Machine-learning estimates, not calculations

formula  symmetry  case  method  remark  result
monoclinic HfO2  -  diffusion of interstitial W, q = +4  ML-predicted r2SCAN meta-GGA  -  migration barrier 2.68 eV
4H-SiC  -  (Ag_C–F_i) defect complex  surrogate HSE06 hybrid DFT  -  pair binding energy for Ag_C^{•} + F_i′ → (Ag_C-F_i)^{×} (positive if bound) 1.89 eV
α-CaF2  -  (Mn_Ca–Sn_Ca) defect complex  estimated HSE06 hybrid DFT  shallow levels aren't counted  (-1/-3) charge transition level above the VBM 8.58 eV
diamond cubic Si  Fd-3m  (As_Si–Cr_Si) defect complex  ML-predicted HSE06 hybrid DFT  -  pair binding energy for Fermi energy at mid-gap (positive if bound) 0.47 eV
zinc blende InP  F-43m  (As_In–Vac_In) defect complex  ML-predicted HSE06 hybrid DFT  -  pair binding energy for Fermi energy at mid-gap (positive if bound) 1.47 eV
alpha-quartz SiO2  P3221  (Na_Si–O_i) defect complex  ML-estimated HSE06 hybrid DFT  shallow levels aren't counted  (-1/-2) charge transition level above the VBM 3.94 eV
theta-Al2O3  -  (Lu_Al–K_i) defect complex  surrogate HSE06 hybrid DFT  -  pair binding energy for Fermi energy at the conduction band edge (positive if bound) 0.64 eV
hexagonal La2O3  P-3m1  (Cu_La–Ti_La) defect complex  ML-HSE06 hybrid DFT  -  pair binding energy for neutral defects (positive if bound) 2.87 eV
2H-MoS2  P63/mmc  (Si_S–Vac_S) defect complex  ML-HSE06 hybrid DFT  shallow levels aren't counted  (-1/-2) charge transition level above the VBM 0.98 eV
tetragonal HfSiO4  I41/amd  (In_Hf–Vac_Hf) defect complex  surrogate HSE06 hybrid DFT  -  pair binding energy for Fermi energy at the conduction band edge (positive if bound) -1.24 eV
h-BN  P63/mmc  (B_N–La_B) defect complex  surrogate HSE06 hybrid DFT  -  pair binding energy for B_N^{•} + La_B^{••} + h⁺ → (B_N-La_B)^{••••} (positive if bound) 3.53 eV
cubic C  Fd-3m  (Cr_i–Li_i) defect complex  ML-HSE06 hybrid DFT  -  pair binding energy for neutral defects (positive if bound) 3.25 eV
zinc blende GaAs  -  diffusion of interstitial F, q = +1  ML-estimated r2SCAN meta-GGA  -  migration barrier 1.24 eV
tetragonal GeO2  -  (Be_Ge–N_O) defect complex  ML-estimated HSE06 hybrid DFT  -  pair binding energy for Be_Ge^{•} + N_O^{••••} → (Be_Ge-N_O)^{•••••} (positive if bound) 3.94 eV
wurtzite GaN  -  (O_N–Ga_i) defect complex  estimated HSE06 hybrid DFT  -  pair binding energy for neutral defects (positive if bound) 0.82 eV
zinc-blende GaSb  F-43m  Ga on Sb's site next to interstitial F  surrogate HSE06 hybrid DFT  shallow levels aren't counted  acceptor ionization energy (0/-1) 0.16 eV